Machine-learning estimates, not calculations

SiC (space group F-43m), Ca migration by the interstitial mechanism, 3C, charge +2 by estimated r2SCAN -> hopping barrier for long-range diffusion 2.18 eV